Estimates, from a fitted model

Each compound, then its ML-estimated band-gap energy [electronvolts]
In6MgTe10, 1.12
Sn3CdRb4I12, 1.62
Y0.796Sc0.199Eu0.005P0.2N0.8O4, 4.62
Rb2Tl0.1Sn0.93Cl5.9, 3.84
In1.88Er0.12Li0.3O2.92, 3.59
Dy3AlSe6, 2.20
Tl3Ta5Hf2Nd2S21, 1.26
GaBiFe2O6, 2.12